Q: What does ML-r2SCAN+rVV10 give for body-centered cubic W(110) on a BaSrTi2O6(100) [perovskite (110)] substrate (remark: this method failed a lab check)?
A: The work of separation is 2.05 J/m2.

Q: What does ML-r2SCAN meta-GGA give for amorphous Si0.56Sr0.26Ta0.18O1.83 (remark: a learned potential made the glass)?
A: The formation energy is -3.05 eV/atom.